# ML estimates for known or invented materials (not first-principles results)

[ML-r2SCAN and r2SCAN+rVV10] CsB3Se5 (P212121): optical dielectric constant = 4.52
[ML-DFT-r2SCAN] YTaSb2O7 (C2221, no. 20): electronic contribution to the dielectric constant from r2SCAN = 5.24
[ML-r2SCAN and HSE06] gadolinium orthotantalate (GdTaO4) (P2/c, no. 13): optical dielectric constant = 4.15
[ML-DFT-r2SCAN] ordered GdBr0.75Cl0.25O (P-1, no. 2): optical dielectric constant = 3.99
[ML-DFT-r2SCAN] La2InN3 (C2/c, no. 15): optical dielectric constant = 7.97
[ML-DFT-r2SCAN] ordered MgTe0.2Se0.6S0.2 (P1, no. 1): electronic contribution to the dielectric constant from r2SCAN = 4.35
[ML-r2SCAN+U+rVV10 and HSE06] Rb3TiF6 (P-1, no. 2): optical dielectric constant = 2.05
[ML-DFT-HSE06] Ca3PbSe3S (Pm-3m, no. 221): optical dielectric constant = 7.75
[ML-DFT-r2SCAN] BaAl2SnS6 (C2/c, no. 15): electronic contribution to the dielectric constant from r2SCAN = 5.90
[ML-DFT-HSE06] C23H15BrO (P21, no. 4): optical dielectric constant = 3.19
[ML-r2SCAN and r2SCAN+rVV10] C15H21BrO2 (P21, no. 4): optical dielectric constant = 2.64
[ML-DFT-r2SCAN] CsK4GeO4(NH2) (C2, no. 5): electronic contribution to the dielectric constant from r2SCAN = 2.69
[ML-DFT-HSE06] CaMg4Al2VN7 (Cm, no. 8): optical dielectric constant = 5.05
[ML-r2SCAN and r2SCAN+rVV10] Cs3TaS4 (Pnma, no. 62): optical dielectric constant = 3.49
[ML-DFT-r2SCAN] β-trilithium antimonide: optical dielectric constant = 8.9
[ML-DFT-HSE06] Cs4La3AgAuS11 (I-4): optical dielectric constant = 6.03